1. BaBi2Cr2O7 [I4/mmm], for T = 300 K: ML-r2SCAN+U median mean free path (MFP) of heat-conducting phonons 20 nm
2. Ti3W(SbO4)6 [R3], for T = 300 K: ML-r²SCAN median mean free path (MFP) of heat-conducting phonons 60 nm
3. C24H20N6O2 [P-1], at 300 K: ML-r2SCAN+rVV10 median mean free path (MFP) of heat-conducting phonons 14 nm
4. MgIn2(BO3)2 [P-1], for T = 300 K: ML-r²SCAN median mean free path (MFP) of heat-conducting phonons 25 nm
5. K2DyAsSe2S2 [R-3m], for T = 300 K: ML-r²SCAN median mean free path (MFP) of heat-conducting phonons 12 nm
6. Rb2Mn3S4 [Ibam], for T = 300 K: ML-r2SCAN+rVV10 median mean free path (MFP) of heat-conducting phonons 17 nm
7. BaHf(AsO4)2 [I-4m2], for T = 300 K: ML-r²SCAN median mean free path (MFP) of heat-conducting phonons 21 nm
8. Sr6Mg7F26 [Immm], for T = 300 K: ML-r²SCAN median mean free path (MFP) of heat-conducting phonons 3.4 nm
9. Mg2CoP4WO15 [I4/mmm], for T = 300 K: ML-r2SCAN+U median mean free path (MFP) of heat-conducting phonons 16 nm
10. Ga3TaO7 [R3m], for T = 300 K: ML-r²SCAN median mean free path (MFP) of heat-conducting phonons 38 nm
11. TmCuMo2O8 [P2/c], for T = 300 K: ML-r²SCAN median mean free path (MFP) of heat-conducting phonons 4 nm
12. Ba5TeS4 [C2/m], for T = 300 K: ML-r2SCAN+rVV10 median mean free path (MFP) of heat-conducting phonons 49 nm
13. FrIn2AsS2 [I-4m2], for T = 300 K: ML-r2SCAN+rVV10 median mean free path (MFP) of heat-conducting phonons 15 nm
14. Nd2Co(SO4)2(RuO3)2 [P-1], for T = 300 K: ML-r2SCAN+U median mean free path (MFP) of heat-conducting phonons 10 nm
15. CaTiSi2O7 [C2], for T = 300 K: ML-r²SCAN median mean free path (MFP) of heat-conducting phonons 5 nm
16. MgZn3TeS3 [R3m], for T = 300 K: ML-r²SCAN median mean free path (MFP) of heat-conducting phonons 112 nm
17. MgNiCoF6 [P-31c], for T = 300 K: ML-r2SCAN+U median mean free path (MFP) of heat-conducting phonons 27 nm
18. Fr3Y2Bi2I4Br11 [P-1], for T = 300 K: ML-r2SCAN+rVV10 median mean free path (MFP) of heat-conducting phonons 6 nm
19. CaSiP2O7 [P-1], for T = 300 K: ML-r2SCAN+U median mean free path (MFP) of heat-conducting phonons 7 nm
20. La3Sb2SeO11 [R-3], for T = 300 K: ML-r²SCAN median mean free path (MFP) of heat-conducting phonons 19 nm
21. Tl2ZnSnTe4 [I-42m], at 300 K: ML-r2SCAN+rVV10 median mean free path (MFP) of heat-conducting phonons 4 nm
22. HgMg2Se3 [Cmc21], for T = 300 K: ML-r2SCAN+rVV10 median mean free path (MFP) of heat-conducting phonons 27 nm
23. K7Y4Ni7Sb7CO45 [P1], for T = 300 K: ML-r²SCAN median mean free path (MFP) of heat-conducting phonons 21 nm
24. LuMn4Co2NO8 [Cm], at 300 K: ML-r2SCAN+U median mean free path (MFP) of heat-conducting phonons 45 nm
25. RbLaHgTe3 [Cmcm], for T = 300 K: ML-r2SCAN+rVV10 median mean free path (MFP) of heat-conducting phonons 11 nm
26. In3Ga3As2P4 [P-4m2], for T = 300 K: ML-r2SCAN+rVV10 median mean free path (MFP) of heat-conducting phonons 318 nm
27. MnTlGaTe4 [P-3], for T = 300 K: ML-r²SCAN median mean free path (MFP) of heat-conducting phonons 10 nm
28. SrYGa3O7 [Cmm2], for T = 300 K: ML-r²SCAN median mean free path (MFP) of heat-conducting phonons 3.4 nm
29. CdPdAs4O12 [P-31m], for T = 300 K: ML-r²SCAN median mean free path (MFP) of heat-conducting phonons 43 nm
30. NaLuF4 [I41/a], at 300 K: ML-r²SCAN median mean free path (MFP) of heat-conducting phonons 12 nm
31. SrNiTi3O8 [R-3m], for T = 300 K: ML-r2SCAN+U median mean free path (MFP) of heat-conducting phonons 12 nm
32. Hg2SnGeAs4 [I-4], for T = 300 K: ML-r2SCAN+rVV10 median mean free path (MFP) of heat-conducting phonons 16 nm